| Crystal | Method | Remark | Conduction band discontinuity ΔE_c (positive if higher in the second layer) [eV] |
|---|---|---|---|
| β-Al0.75Ga1.25O3/β-Al0.5In0.25Ga1.25O3 interface, (010) orientation, at the in-plane lattice constant of β-Al0.25In0.5Ga1.25O3 | an ML model of a dielectric-dependent hybrid+SOC | this method failed a lab check | -0.44 |